cubic ZnTe (100)/tetragonal TeO2 (101) heterostructure by ML-r²SCAN+rVV10 with HSE06 band edges → VBO (ZnTe relative to TeO2) 2.50 eV
hexagonal MoSe2 (0001)/cubic CsF (110) heterostructure, coincidence cell 3 by ML-r²SCAN+rVV10 with HSE06 band edges → VBO (MoSe2 relative to CsF) 1.82 eV
rhombohedral RbDyO2 (10-14)/cubic GaAs (110) heterostructure by ML-r²SCAN+rVV10 with HSE06 band edges (remark: 4f levels left out) → VBO (RbDyO2 relative to GaAs) -1.67 eV
cubic Cs2PbCl6 (111)/hexagonal Sc2O2S (0001) heterostructure by ML-r²SCAN+rVV10 with HSE06 band edges → VBO (Cs2PbCl6 relative to Sc2O2S) -2.04 eV
cubic ZnS (100)/tetragonal RbN3 (112) heterostructure, coincidence cell 2 by ML-r²SCAN+rVV10 with HSE06 band edges → VBO (ZnS relative to RbN3) 1.01 eV
Amm2 BaTiO3(100) on Fm-3m NdN(100) by ML-r²SCAN+rVV10 with HSE06 band edges (remark: 4f levels left out) → VBO (BaTiO3 relative to NdN) -2.09 eV
C2/c Ta2O5(100) on Pm-3m Sr3BiN(110), fit 2 by ML-r²SCAN+rVV10 with HSE06 band edges → VBO (Ta2O5 relative to Sr3BiN) -4.63 eV
orthorhombic MgNb2O6 (100)/tetragonal SnO2 (100) heterostructure, coincidence cell 2 by ML-r²SCAN+rVV10 with HSE06 band edges → VBO (MgNb2O6 relative to SnO2) 1.27 eV
tetragonal AgGaS2 (101)/cubic AlP (100) heterostructure by ML-r²SCAN+rVV10 with HSE06 band edges → VBO (AgGaS2 relative to AlP) -0.08 eV
P63/mmc MoS2(0001) on F-43m BAs(110), fit 3 by ML-r²SCAN+rVV10 with HSE06 band edges → VBO (MoS2 relative to BAs) -0.23 eV
orthorhombic YScO3 (001)/tetragonal Sr3Ti2O7 (001) heterostructure, coincidence cell 2 by ML-r²SCAN+rVV10 with HSE06 band edges → VBO (YScO3 relative to Sr3Ti2O7) -0.05 eV
cubic CdTe (111)B/orthorhombic SrTa2O6 (101) heterostructure by ML-r²SCAN+rVV10 with HSE06 band edges → VBO (CdTe relative to SrTa2O6) 2.40 eV